Machine-learning estimates, not calculations

formula; method; remark; work of separation [J/m²]
cubic HoTe(100) on tetragonal FePt(100); ML-predicted r2SCAN+rVV10; -; 2.48
trigonal HfTe2(0001) on monoclinic Gd3BiO3(20-1); ML-predicted r2SCAN+rVV10; this method failed a lab check: work of separation; 0.8
MAX-phase Ti2GaN(0001) on cubic PrH2(111); ML-predicted r2SCAN+rVV10; -; 2.41
Pm-3m NiAl(110) on Pm-3m Ba3SnO(110); ML-predicted r2SCAN+rVV10; -; 1.04
MgCu2-type NdPt2(111) on tetragonal MoO2(101); ML-predicted r2SCAN+rVV10; -; 3.36
P42/n Hf3Ge(100) on P4/nmm BiOCl(001); ML-predicted r2SCAN+rVV10; this method failed a lab check: work of separation; 1.07
monoclinic Gd3BiO3(100) on tetragonal AlInP2(100) [zincblende (110)]; ML-predicted r2SCAN+rVV10; -; 1.5
Cmce Ga(111) on C2/m CuAl(11-2); ML-predicted r2SCAN+rVV10; -; 2.31
cubic Cu3Au(100) on stannite-type Cu2CdGeTe4(001); ML-predicted r2SCAN+rVV10; this method failed a lab check: work of separation; 1.8
hexagonal Zn(0001) on hexagonal LiO(10-12); ML-predicted r2SCAN+rVV10; this method failed a lab check: work of separation; 1.36
rhombohedral SrSn2As2(0001) on trigonal MgO2H2(0001); ML-predicted r2SCAN+rVV10; this method failed a lab check: work of separation; 0.23
tetragonal Mo5Ge3(110) on face-centered cubic Pt(110); ML-predicted r2SCAN+rVV10; -; 4.46
orthorhombic PtSi(101) on cubic SnTe(110); ML-predicted r2SCAN+rVV10; this method failed a lab check: work of separation; 1.23
monoclinic TiS3(001) on rhombohedral MgCN2(01-12); ML-predicted r2SCAN+rVV10; -; 0.4
hexagonal TaS2(0001) on body-centered cubic W(111); ML-predicted r2SCAN+rVV10; -; 2.35
Hf(0001) on top of brookite-type TiO2(110); ML-predicted r2SCAN+rVV10; this method failed a lab check: a work of adhesion's change between two substrates; 2.91
Cr(110) on V-ended VB2(0001) (aluminium diboride structure); ML-predicted r2SCAN+rVV10; this method has passed no lab check, and failed one on pairs that react; 5.06
rhombohedral BiI3(0001) on β-ZrMo2O8(20-1); ML-predicted r2SCAN+rVV10; -; 0.28
cubic InP(110) on tetragonal CdSnP2(110); ML-predicted r2SCAN+rVV10; -; 1.64
tetragonal WSi2(110) on tetragonal LaCuOSe(100); ML-predicted r2SCAN+rVV10; this method failed a lab check: work of separation; 1.41
monoclinic NbAs2(001) on monoclinic BiVO4(11-1); ML-predicted r2SCAN+rVV10; this method failed a lab check: work of separation; 1.93
full-Heusler Co2MnAl(111) on tetragonal Nb4O5(201); ML-predicted r2SCAN+rVV10; -; 2.99
Fm-3m YSe(100) on Ibam Ti6Ge5(010); ML-predicted r2SCAN+rVV10; -; 1.69
cubic Ir(110) on triclinic HfZrO4(001) [baddeleyite (001)]; ML-predicted r2SCAN+rVV10; this method failed a lab check: work of separation; 2.01
bct In(101) on tetragonal BaTiO3(100); ML-predicted r2SCAN+rVV10; this method failed a lab check: work of separation; 0.73
trigonal Sm2O2S(0001) on monoclinic BiVO4(110); ML-predicted r2SCAN+rVV10; -; 0.89
tetragonal Ni3P(110) on hexagonal PtSn(10-11); ML-predicted r2SCAN+rVV10; -; 2.52
cubic CsBr(110) on rhombohedral CaCN2(01-12); ML-predicted r2SCAN+rVV10; -; 0.3
orthorhombic HfSi(110) on rhombohedral InF3(10-14); ML-predicted r2SCAN+rVV10; this method failed a lab check: work of separation; 2.06
hexagonal Ti2AlC(0001) on Cu3Au-type HfIr3(100); ML-predicted r2SCAN+rVV10; -; 6.25
Pm-3m ScPt(111) on Fm-3m Ca(100); ML-predicted r2SCAN+rVV10; -; 2.44
orthorhombic perovskite NaMgF3(001) on rhombohedral NdAlO3(10-14); ML-predicted r2SCAN+rVV10; -; 2.16